ML estimates

Calculations on CsGdTeSe (P63mc) with ML-r2SCAN+rVV10 yield a modulus of rigidity (G) of 20.1 GPa.

With ML-r2SCAN and r2SCAN+rVV10, we obtain for monoclinic LaCuMgS3 (P21/m) a total (electronic + ionic) dielectric constant of 15.6.

With ML-r²SCAN, we obtain for a Co3Os gate electrode on amorphous HfO2, interfacial oxygen 7 nm⁻² (remark: a learned potential made the glass) a work of separation W_sep without relaxation of 2.43 J/m2.

With ML-r²SCAN, we obtain for triclinic BeH2C10O8Nb4 (P-1) (remark: without LO-TO splitting) a highest Γ-point phonon frequency of 2830 cm-1.

With ML-r2SCAN+rVV10, we obtain for the Va_Si⁰ defect in monoclinic Si3AsTe6 (P21/m) (Si-rich growth conditions) an energy of formation of -0.07 eV.

With ML-r2SCAN+rVV10 with HSE06 band edges, we obtain for R-3m CuCrO2(1-102) on Fm-3m KCl(100) a valence band offset Ev(CuCrO2) − Ev(KCl) of 2.49 eV.

Calculations on the Ge0.375Si0.625/CdS interface (substrate: GaAs(110)) with ML-HSE06+SOC (remark: this method failed a lab check) yield a valence band offset Ev(Si0.625Ge0.375) − Ev(CdS) of 1.48 eV.

With ML-r2SCAN, quasi-harmonic to first order, we obtain for monoclinic Ta2InO7 (C2) an αV/3 at room temperature (r2SCAN) of 3.8 ppm/°C.

Calculations on a (010)-oriented surface of monoclinic Au(TaO2)(TaO3)4 (P21/c) with ML-r²SCAN yield an ionisation energy of 7.50 eV.

With ML-HSE06, we obtain for amorphous Te34Ga28As16Si11Se11 (remark: a learned potential made the glass) a predicted electronic band gap ignoring tail states of 1.86 eV.

With ML-DD-RSH-CAM with spin-orbit coupling, we obtain for trigonal ordered KIn0.5Al0.5O2 (P-3m1) a predicted energy gap of 6.09 eV.

With ML-r2SCAN+rVV10 with HSE06 band edges, we obtain for the monolayer PtTe2/As(0001) interface (remark: this method failed a lab check) an n-type barrier height of 0.44 eV.